Surrogate-model predictions for possibly hypothetical materials (not calculations):

- Ca4Cd2Ir9S8O16 [R-3m]: ML-DFT (r2SCAN) wavelength of the reflectance dip 629 nm
- Hf(0001)/BaCu₄S₃(010) junction: ML-r²SCAN+rVV10 minimum interfacial distance 2.6 Å
- V₁₂MnAl₃ [#47]: ML-DFT (r2SCAN) d(log moment)/d(log volume) 5.3
- Li₂PuSe₆ [#14]: ML-r²SCAN+rVV10 hole mass parallel to the c-axis 1.7 m_e
- YScAs [P3]: ML-DFT (r2SCAN) energy of the lowest plasmon mode 16 eV
- SrRh₂PbO₆ [#146], calculated at 300 K: ML-DFT (r2SCAN) lattice component of thermal conductivity (κl) 6 W/(m K)
- Mn3Ta20B6 [Fm-3m]: ML-DFT (r2SCAN) highest phonon frequency ω_max 585 1/cm
- BaZn₅Cu₇P₂Pt₅ [#129]: ML-DFT (r2SCAN) unscreened free-electron (Drude) plasma energy 4.2 eV